amorphous 81.7SiO2-18.3La2O3 (mol%)
functional: ML-r2SCAN with HSE06's shift
remark: a learned potential made the glass; this method failed a lab check
estimated Tauc gap: 6.53 eV